| formula | functional | interfacial energy [J/m2] |
|---|---|---|
| Ti5Si3 on AlN(10-10) | ML-DFT-r2SCAN | 2.2 |
| ErAu/AlN(000-1) stack | ML-DFT-r2SCAN | 1.4 |
| Nb<sub>6</sub>C<sub>5</sub>/GaSb(100) stack | ML-DFT-r2SCAN | 1.4 |
| Pd<sub>5</sub>In<sub>3</sub>/Si(111) stack, with interfacial Se | ML-DFT-r2SCAN | 0.2 |
| Ir<sub>2</sub>Si/c-BN(001) stack | ML-DFT-r2SCAN | 3.8 |
| V<sub>3</sub>Sb/diamond(100) stack | ML-DFT-r2SCAN | 3.7 |
| TaPt<sub>3</sub>/Cd<sub>2</sub>SeTe(001) stack | ML-DFT-r2SCAN | 1.2 |
| Os/ZnS(001) stack | ML-DFT-r2SCAN | 2.5 |
| Rh<sub>2</sub>Sb/ZnS(110) stack | ML-DFT-r2SCAN | 1.0 |
| PdSi/AlN(0001) stack | ML-DFT-r2SCAN | 1.7 |
| Ti<sub>3</sub>Sb/AlP(110) stack | ML-DFT-r2SCAN | 0.2 |
| TaPt<sub>3</sub>/diamond(110) stack | ML-DFT-r2SCAN | 4.6 |
| NiP<sub>3</sub>/AlGaN<sub>2</sub>(000-1) stack | ML-DFT-r2SCAN | 1.8 |
| Pt/SiGe(110) stack | ML-DFT-r2SCAN | -3.6 |
| Ni2In on ZnO(10-10) | ML-DFT-r2SCAN | 0.7 |
| Zr<sub>3</sub>Ir/H-terminated diamond(100) stack | ML-DFT-r2SCAN | 1.8 |
| Re/GaP(110) stack | ML-DFT-r2SCAN | 1.3 |
| MoSi2 on ZnTe(110) | ML-DFT-r2SCAN | 2.0 |
| TiP/SiGe(110) stack | ML-DFT-r2SCAN | 1.5 |
| VPt3 on SiGe(110) | ML-DFT-r2SCAN | -0.6 |
| Er3Si5 on ZnO(10-10) | ML-DFT-r2SCAN | -3.6 |
| ErPt2 on CdSe(000-1) | ML-DFT-r2SCAN | 0.0 |
| IrGa/Ga<sub>2</sub>AsP(001) stack | ML-DFT-r2SCAN | 0.8 |
| YCu<sub>2</sub>/AlGaSb<sub>2</sub>(001) stack | ML-DFT-r2SCAN | -0.5 |